formula  symmetry  theory  R at λ = 650 nm [%]
BCoSi  No. 11  ML-DFT-r2SCAN  47
Ba₄CrNb₃O₁₂  No. 229  ML-r2SCAN+U  6
AgMg₅Y₄  No. 12  ML-DFT-r2SCAN  56
As₂InPt₇  No. 139  ML-DFT-r2SCAN  61
Ge₂Pd₂Sr  No. 139  ML-DFT-r2SCAN  56
Cu₆FTe₂  No. 12  ML-DFT-r2SCAN  42
HfNiY  No. 63  ML-DFT-r2SCAN  54
BiNi₄Sn₃Sr₂  No. 115  ML-DFT-r2SCAN  58